amorphous SiO2/HfO2 with an oxide layer of 75% Pm and 25% Sr by ML-DFT (r2SCAN) (remark: a learned potential made the glass; this method failed a lab check; the HfO2 is largely crystalline) => change in threshold voltage -0.748 V